Predictions of a model fitted to DFT

With ML-r²SCAN, we obtain for LaCo$_5$Zn$_7$ (space group Imm2) a formation energy of -0.11 eV per atom.
With ML-r2SCAN+rVV10, we obtain for Ba$_2$Zn$_2$Bi$_2$P (space group C2/m) a formation energy of -0.74 eV per atom.
Calculations on Cu$_2$MnTe$_3$ (space group C2/m) with ML-HSE yield a formation energy of -0.27 eV per atom.
With ML-r²SCAN, we obtain for Mo$_3$Cr$_3$B$_4$ (space group Amm2) a formation energy of -0.38 eV per atom.
With ML-r²SCAN, we obtain for Ir2Zr3Ni23 (space group Pmmm) a formation energy of -0.18 eV per atom.
With ML-r²SCAN, we obtain for SrCaSc$_2$O$_5$ (space group Pnma) a formation energy of -3.54 eV per atom.
With ML-r²SCAN, we obtain for NaSr$_3$SbO$_6$ (space group R$\bar{3}$c) a formation energy of -2.58 eV per atom.
With ML-r²SCAN, we obtain for KBaSiO$_3$(OH) (space group P2$_1$) a formation energy of -2.59 eV per atom.
With ML-r2SCAN+rVV10, we obtain for Ba$_4$Ni (space group P2/m) a formation energy of 0.04 eV per atom.
Calculations on LiSm$_2$CuO$_2$Se$_2$ (space group P$\bar{4}$m2) with ML-r²SCAN yield a formation energy of -2.42 eV per atom.
With ML-r2SCAN+U, we obtain for GaMnF$_5$ (space group C2/c) a formation energy of -2.93 eV per atom.
With ML-r2SCAN+rVV10, we obtain for CsNaHfS3 (space group Cmcm) a formation energy of -1.73 eV per atom.